Estimates for ideal, clean interfaces

estimated r²SCAN+rVV10 gives orthorhombic gadolinium aluminate (001) with a monoclinic lanthanum niobate (010) overlayer a work of separation of 1.4 J/m².
estimated r²SCAN+rVV10 predicts that tetragonal barium tritelluride (001) with a cubic silicon(110) overlayer has a work of separation of 0.92 J/m².
estimated r²SCAN+rVV10 gives orthorhombic Ba3P4(110) with an orthorhombic InGaN2(010) [wurtzite (10-10)] overlayer a work of separation of 1.4 J/m².
estimated r²SCAN+rVV10 gives P-62m TaN(11-20) on Im-3m W(100) a work of separation of 4.27 J/m².